# Values estimated by a neural network for real and hypothetical materials

[ML-r²SCAN+rVV10] Ta3TeCl7 homobilayer (remark: this method failed a lab check): ideal work of separation = 0.24 J m⁻²
[ML-r²SCAN+rVV10] amorphous (Al2O3)0.62(Y2O3)0.31(B2O3)0.07 (remark: a learned potential made the glass): tensile modulus = 123 GPa
[ML-r²SCAN+U and HSE06] FeIn2GaO6 (R3, No. 146): static ε_r = 15
[ML-DFT-r2SCAN] Mo2Ga2N (P63/mmc, No. 194): mean linear CTE at room temperature = 8 ppm/K
[ML-DFT-r2SCAN] Mg7CuAg(2-1-13) (R-3, No. 148): surface energy per unit area = 0.8 J m⁻²
[ML-DFT-r2SCAN] NiPt8Ga2 (C2/m): room-temperature resistivity = 38 μΩ-cm
[ML-DFT-r2SCAN] UMn4B (P6/mmm, No. 191): ħω_p = 2.7 eV
[ML-DFT-HSE06] Mg3Ga2P4 (C2/c, No. 15): predicted E_g = 1.6 eV
[ML-r²SCAN+rVV10] ScInS3 (Pnma, No. 62), neutral V_S, at the S-rich extreme: E_f = 2.3 eV
[ML-DFT-r2SCAN] ZrB3(10-11) (P6/mmm, No. 191): WF = 4.2 eV
[ML-DFT-r2SCAN] amorphous Fe65Ni10B18C7 (remark: a learned potential made the glass): formation energy per atom = 0.1 eV atom⁻¹
[ML-r²SCAN+rVV10] bilayer Pb2Bi2S5 (remark: this method failed a lab check): ideal work of separation = 0.29 J m⁻²
[ML-r²SCAN+rVV10 with HSE06 band edges] monoclinic ZrSe3 (101) on top of cubic Mg2Sn (110), coincidence cell 2: valence band offset (ZrSe3 relative to Mg2Sn) = -0.5 eV
[ML-r²SCAN+rVV10 with HSE06 band edges] CuZn(110) on YTaO4(−111) (M′-fergusonite structure): E_c − E_F at the interface = 1.7 eV
[ML-DFT-r2SCAN] Al2RhSe5 (C2/m, No. 12): predicted E_g = 0.0 eV
[ML-DFT-r2SCAN] Mg2InZn3 (P4332), (210) surface: WF = 4.0 eV